Output of a DFT surrogate for materials that may not exist.

AuZn on a Si (110) substrate, with Ge segregation by ML-r2SCAN meta-GGA => interfacial energy per unit area (γ_int) 0.78 J m-2
Al₅Si₃N (213̄0) surface in P6₃mc, #186, from the bulk band edges by ML-r2SCAN meta-GGA => ionization potential (IP) 4.42 eV
RbH in P-4n2 by ML-r2SCAN and r2SCAN+rVV10 => static dielectric constant κ 6.6
InGaAs (In content 62.5%)/GaAsSb (Sb content 62.5%) interface, strained to In₀.₆₂₅Ga₀.₃₇₅P (001) by ML-HSE06 + SOC (remark: this method failed a lab check) => valence band offset (In₀.₆₂₅Ga₀.₃₇₅As relative to GaAs₀.₃₇₅Sb₀.₆₂₅) -0.54 eV